Pa-3 RuS2(100) on Pmn21 Cu2CdGeS4(010) / ML-r2SCAN+rVV10 (remark: this method failed a lab check) / interfacial work of separation 0.91 J/m^2
CdTe(001)/PtAl2 interface / ML-r2SCAN with HSE06 band edges (remark: this method failed a lab check) / n-type SBH 0.39 eV
YBO3(100) (Cmcm)/WO3(001) (P4/nmm) stack / ML-r2SCAN+rVV10 with HSE06 band edges / ΔE_v (YBO3 relative to WO3) 0.67 eV
FeGaAl (No. 1) / ML-r²SCAN / plasma frequency ω_p 1.09 eV